Approximate values from a learned model for possibly hypothetical materials (not first-principles results).

crystal & space group & case & theory & remark & result \\
\hline
Ti$_{0.74}$Si$_{0.16}$Ta$_{0.1}$O$_{2.05}$ glass & - & - & ML-r²SCAN & a learned potential made the glass & low-frequency dielectric constant 21.1 \\
amorphous Hf80Si15La5 oxide & - & - & ML-r²SCAN+rVV10 & a learned potential made the glass & density 8.24 g/cm3 \\
Na2 S3 Sn1(110) surface & Cc & - & ML-r²SCAN+rVV10 & - & surface energy γ 0.39 J m-2 \\
Mg1 Se5 Si2 & I$\bar{4}$2d & - & ML-r²SCAN+rVV10 & - & hole effective mass 1.80 m_e \\
spinel Zr$_{3}$N$_{4}$(100) surface & - & - & ML-r²SCAN & - & VBM depth below vacuum 4.59 eV \\
TaAs$_{2}$(100) on a TiAl(001) substrate, coincidence cell 3 & - & - & ML-r²SCAN+rVV10 & this method failed a lab check & work of interfacial separation 4.10 J m-2 \\
Al8 Au4 Nd1 & I4/mmm & - & ML-r²SCAN & - & formation energy per atom -0.47 eV/atom \\
junction between AlAs$_{1-x}$Sb$_{x}$ (x = 0.3125) and In$_{x}$Al$_{1-x}$As (x = 0.375) on ZnS$_{0.125}$Se$_{0.875}$(001) & - & - & ML-HSE06+SOC & this method failed a lab check & conduction band offset (In$_{0.375}$Al$_{0.625}$As relative to AlAs$_{0.6875}$Sb$_{0.3125}$) 0.17 eV \\
TiAl$_{2}$/InGaAs$_{2}$(001) contact & - & - & ML-r²SCAN & - & specific interfacial energy 0.79 J m-2 \\
bilayer Nb3SiTe6 & - & - & ML-r²SCAN+rVV10 & this method failed a lab check & interlayer separation energy 0.360 J m-2 \\
Mg1 Pt5 Sb1 & P4/mmm & - & ML-r²SCAN & - & direction-averaged coefficient of linear thermal expansion (CLTE) at room temperature 10.1 10⁻⁶/K \\
Cr(110)/Ti-terminated Ti$_{2}$SC(0001) (211 MAX type) stack & - & - & ML-r²SCAN+rVV10 & this method failed a lab check & work of separation (WoS) 4.31 J m-2 \\
FeSiAsP & Pnma & Fe on Si's site & an ML model of the study of a defect (r²SCAN, against HSE06's band edges) & further charges may be stable & ΔE$_{f}$ of the defect at midgap under optimal growth conditions for its formation 2.15 eV \\
O2 Sc2 Te1 & Immm & - & ML-HSEsol & - & formation energy per atom -2.98 eV/atom \\
Sr$_{0.37}$N$_{0.15}$H$_{0.48}$ glass (density 2.247 g/cm³) & - & - & ML-r²SCAN & a learned potential made the glass & low-frequency dielectric constant 12.6 \\
Cs3 O6 Sb1 Sr2(131) surface & C2/m & - & ML-r²SCAN & - & VBM depth below vacuum 3.14 eV \\
PbY4Ti3O14 & I41/amd & - & ML-r²SCAN & - & bulk modulus B 184 GPa \\
W$_{0.43}$Mg$_{0.31}$Zn$_{0.17}$Te$_{0.09}$O$_{1.95}$ glass & - & - & ML-r²SCAN+rVV10 & a learned potential made the glass & tensile modulus 58 GPa \\
BiSbO2S & P21/c & (10-3) surface, from the bulk band edges & ML-HSE06 & - & VBM depth below vacuum 5.49 eV \\
Co3 O8 Zn2 & C2/m & - & ML-r²SCAN+U & - & ε$_{s}$ 15.7 \\
Ga7 Se20 Y1 & Cm & neutral vacancy on the yttrium sublattice ($\mathrm{V_{Y}}$), Y-rich & ML-r²SCAN+rVV10 & - & defect formation enthalpy ΔH$_{f}$ 7.28 eV \\
Ag1 Hf1 Sn2 & P4/nmm & - & ML-r²SCAN & - & bulk modulus B 96 GPa \\
Pt(111)/Sc-terminated ScB$_{2}$(0001) (aluminium diboride type) stack & - & - & ML-r²SCAN+rVV10 & this method failed a lab check & work of separation (WoS) 5.53 J m-2 \\
Ca1 Se4 Sn1 Zn1 & I222 & - & ML-r²SCAN & - & formation energy per atom -1.00 eV/atom \\